Output of a DFT surrogate (not first-principles results):

CuAu<sub>3</sub> (111)/Rb<sub>2</sub>Se (111) junction | ML-r2SCAN+rVV10 (remark: this method failed a lab check) | work of separation 0.48 J m⁻²
V<sub>14</sub>Cr<sub>7</sub>S<sub>24</sub> (001) surface (C2/m, no. 12) | ML-DFT (r2SCAN) | work function φ 4.58 eV
YTh<sub>15</sub>ZnInSn<sub>12</sub> (P6<sub>3</sub>/mmc, no. 194) | ML-DFT (r2SCAN) | electrical resistivity at 300 K 78 μΩ cm
Pm-3m RuAl(110) on Pnma Ca2Si(001) | ML-r2SCAN+rVV10 with HSE06 band edges (remark: this method failed a lab check) | electron injection barrier 0.46 eV
diamond (001) with a V overlayer | ML-DFT (r2SCAN) | specific interfacial energy 2.54 J m⁻²
Si (111) with a PdIn overlayer | ML-r2SCAN with HSE06 band edges (remark: this method failed a lab check) | electron injection barrier 0.67 eV
Sr3CaAl9Zn3Ga8 (Cm) | ML-DFT (r2SCAN) | ΔH<sub>f</sub> -0.27 eV per atom
Cr<sub>2</sub>RuSe<sub>4</sub> (P-1, no. 2) | ML-DFT (r2SCAN) | effective hole mass 1.29 m0
Y<sub>9</sub>Bi<sub>3</sub>H<sub>4</sub>Se<sub>8</sub>O<sub>32</sub> (P-1, no. 2) | ML-DFT (r2SCAN) | ΔH<sub>f</sub> -2.20 eV per atom
ZnAl<sub>2</sub>P<sub>2</sub>S (Pmn2<sub>1</sub>, no. 31) | ML-r2SCAN+rVV10 | effective hole mass 0.66 m0
ZnO (0001) with a PdSn<sub>3</sub> overlayer | ML-DFT (r2SCAN) | specific interfacial energy 0.88 J m⁻²
Ca<sub>5</sub>Ni<sub>4</sub>V<sub>6</sub>O<sub>24</sub> (101) surface (I4<sub>1</sub>22, no. 98), from the bulk band edges | ML-DFT (r2SCAN) | IP 6.38 eV
Sb<sub>2</sub>Sn<sub>2</sub>Te<sub>2</sub>Se<sub>3</sub> (P-3m1, no. 164) | ML-HSE06+D3 | estimated E<sub>g</sub> 0.15 eV
monolayer MoSSe (S side down) on Cd(10-10) | ML-r2SCAN+rVV10 with HSE06 band edges (remark: this method failed a lab check) | electron injection barrier 0.27 eV
Sr<sub>5</sub>Mg<sub>3</sub>Zn<sub>2</sub>O<sub>10</sub> (R3m, no. 160) | ML-r2SCANh | static relative permittivity 16.0
amorphous Al<sub>74</sub>N<sub>26</sub> (2.320 g/cm3) | ML-DFT (r2SCAN) (remark: a learned potential made the glass) | static dielectric constant 13.4
amorphous Al65Si30Cu5 oxide | ML-r2SCAN with HSE06's shift (remark: a learned potential made the glass; this method failed a lab check) | estimated Tauc band gap 5.18 eV
YZrPt<sub>2</sub> (113) surface (P4/mmm, no. 123) | ML-r2SCAN+rVV10 | E<sub>surf</sub> 1.61 J m⁻²
Tl (0001)/W<sub>2</sub>C (101) interface | ML-r2SCAN+rVV10 (remark: this method failed a lab check) | work of separation 1.88 J m⁻²
InGaCl6 (C2) | ML-hybrid DFT (HSE06) | estimated E<sub>g</sub> 4.81 eV
zirconium dibromide (3-10) surface (P-1, no. 2) | ML-r2SCAN+rVV10 | E<sub>surf</sub> 0.24 J m⁻²
K<sub>2</sub>SnTeSO (P1, no. 1), Tb incorporated on the K sublattice, at the defect's most favorable μ limit | ML-r2SCAN+rVV10 with HSE06 band edges (remark: further charges may be stable) | formation energy with the Fermi level at midgap 2.54 eV
Sr<sub>3</sub>Gd<sub>3</sub>Al<sub>4</sub>Zn<sub>8</sub>Pd<sub>4</sub> (P321, no. 150) | ML-DFT (r2SCAN) | estimated E<sub>g</sub> 0.00 eV
Zn3CoSbO6 (R-3c), (01-12) surface, from the bulk band edges | ML-hybrid DFT (HSE06) | IP 5.56 eV
PdVS (001) surface (I4/mmm, no. 139) | ML-DFT (r2SCAN) | work function φ 4.78 eV
BaRhSb (100) surface (F-43m, no. 216) | ML-DFT (PBEsol) | E<sub>surf</sub> 0.46 J m⁻²
Nb<sub>2</sub>Ni<sub>17</sub>As<sub>12</sub>Rh<sub>2</sub> (R-3m, no. 166) | ML-DFT (r2SCAN) | electrical resistivity at 300 K 70 μΩ cm
amorphous In70Si16Zn14 oxide | ML-r2SCAN+rVV10 (remark: a learned potential made the glass) | ρ 6.05 g/cc
C2/m TaSb2(001) on F-43m ZnS(110) | ML-r2SCAN+rVV10 (remark: this method failed a lab check) | work of separation 1.49 J m⁻²
AlGa<sub>7</sub>Cu<sub>2</sub>Si<sub>3</sub>Se<sub>7</sub> (P222<sub>1</sub>, no. 17) | ML-hybrid DFT (HSE06) | estimated E<sub>g</sub> 1.25 eV
ErOBr (Pmmn, no. 59) | ML-hybrid DFT (HSE06) | electronic contribution to the dielectric constant 3.44
amorphous Ni44Zr38Ge18 | ML-DFT (r2SCAN) (remark: a learned potential made the glass) | formation energy -0.46 eV per atom